Estimated by a model fitted to DFT

[ML-predicted HSE06] cuprite Cu2O, substitutional Li on the Cu site in the first coordination shell of a single Cu vacancy: binding energy (positive if they attract) (between neutral defects) = 0.19 eV